All results below come from a machine-learned surrogate that estimates what the named method would give; none is a calculation or measurement. Some random noise has been added.

Based on surrogate HSE06, the neutral complex binding energy for one Co atom in an interstitial position with the W_i defect as its nearest neighbour in SiGe, ordered as zinc blende (the real alloy is random) is estimated at about 0.84 eV.
If you need the pairing energy (isolated neutral defects minus neutral pair, positive if bound) for one Y atom in place of a host Ge atom immediately neighbouring the Ge monovacancy in quartz-type GeO2, surrogate HSE06 gives about 3.73 eV.
The surrogate HSE06 functional places the pair binding energy (energy of the isolated neutral defects minus that of the neutral pair) for the nearest-neighbour configuration of one As atom in place of a host N atom and one Si atom in place of a host B atom in cubic BN at -0.9 eV.
With the surrogate r2SCAN+rVV10 functional, the work of separation (relaxed separated slabs minus the joined interface, per unit area, with the impurity on its preferred side) for Sn(100) bonded to zircon-type ZrSiO4(100) with 5.1 atoms/nm² of O in between (remark: this method failed a lab check: a work of adhesion's change between two substrates) works out to 1.19 J/m².
At the surrogate HSE06 level, the neutral-pair binding energy (positive when the pair is more stable than its separate neutral parts) for SiGe, ordered as zinc blende (the real alloy is random) containing one Mg atom in place of a host Ge atom and a single Ba atom replacing Ge as nearest neighbours is 2.2 eV.
According to surrogate r2SCAN, the relaxed work of separation (impurity left on the energetically preferred surface) for MoO2(100) (tugarinovite structure) coated with Cu(111), with B at 0.60 monolayer coverage at the boundary (remark: not checked against measurements) equals 2.1 J/m2.
Surrogate HSE06 | one O atom in an interstitial position and a single H atom replacing O side by side in Cu2O (Pn-3m) (remark: all defects neutral) | defect-pair binding energy | about 1.33 eV
Surrogate HSE06 predicts the pair binding energy for Na on the Ge sublattice directly beside an interstitial S atom in Ge (remark: all defects neutral) to be 2.5 eV.
Entry for Se on the Si sublattice at the plane of contact between ZrIr3 and Si(111) (remark: an idealized interface): surrogate r2SCAN interfacial segregation energy = -1.8 eV.
For a single Sn atom replacing Si next to Bi substituting for Si in SiGe, ordered as zinc blende (the real alloy is random), surrogate HSE06 gives the neutral-state binding energy as about 0.1 eV.
This section concerns the nearest-neighbour pair of a single H interstitial and a single Au atom replacing Al in wurtzite AlN, whose pairing energy (isolated neutral defects minus neutral pair, positive if bound) in surrogate HSE06 is about 4.9 eV.
In this work, the interfacial work of separation for an interface holding H at a dose of 3.3e14 cm^-2 between Sb(0001) and C-ended W2C(110) (ζ-Fe2N structure) (remark: this method has passed no lab check, and failed one on pairs that react) at the surrogate r2SCAN+rVV10 level is 1.15 J/m2.
The pair binding energy that surrogate HSE06 assigns to interstitial Al and substitutional Te on the O site in adjacent positions in the cuprite Cu2O lattice (remark: all defects neutral) is 1.0 eV.
This section concerns the nearest-neighbour pair of one W atom in an interstitial position and Mn at an interstitial site in TiO2 (P42/mnm), whose binding energy (neutral pair relative to its separate neutral parts, positive if bound) in surrogate HSE06 is -0.13 eV.
According to surrogate r2SCAN, the bulk-to-interface transfer energy (dopant energy at the best interface site minus that in the semiconductor) for an interstitial Fe atom at the plane of contact between La and SiGe(001) (remark: an idealized interface) equals -2.93 eV.
Next is Sb(0001)/MnP-type NiSi(111) with H at 7.0 atoms per nm² between film and substrate (remark: not checked against measurements), where surrogate r2SCAN puts the separation energy per unit area (after relaxation, impurity kept on the side that minimizes the energy) at about 0.41 J/m².
What does surrogate HSE06 give for the neutral-state binding energy of Pd on the Ge sublattice as a nearest neighbour of S occupying one Ge site in Ge (Fd-3m)? 2.0 eV.
Surrogate r2SCAN+rVV10 puts the work of adhesion (energy per area to part the interface into relaxed surfaces, leaving the impurity where the energy is lower) for the Au(111)-on-K-ended KMgF3(001) (cubic perovskite structure) interface carrying an amount of O equivalent to 0.54 ML (remark: this method failed a lab check: a work of adhesion's change between two substrates) at about 0.6 J/m².
